crystal, symmetry, system, functional, remark, result
Ag3Au6Ga6Ni, #115, -, ML-GGA-PBEsol, -, bulk modulus 120 GPa
K2Mo3O12Ti, #3, -, ML-r²SCAN, -, mean electron mass 5.9 m_e
In0.3125Ga0.6875As/In0.125Al0.3125Ga0.5625As0.5625Sb0.4375 on Al0.8125Ga0.1875P(110), -, -, ML-HSE06 + SOC, this method failed a lab check, hole barrier from the first layer into the second -0.38 eV
Al0.6875Ga0.3125P/InAs on InP(001), -, -, ML-HSE06 + SOC, this method failed a lab check, electron barrier from the first layer into the second -0.51 eV
V, R-3m, (11-20) surface, ML-r2SCAN+rVV10, -, work function 4.81 eV
AlSiTi4, #124, -, ML-r²SCAN, -, plasma frequency 2.92 eV
AlBMnO5, #58, -, ML-r2SCAN+U and HSE06, -, electronic permittivity 4.48
film of tantalum diboride on silicon(111), -, -, ML-r2SCAN with HSE06 band edges, this method failed a lab check, electron barrier 0.52 eV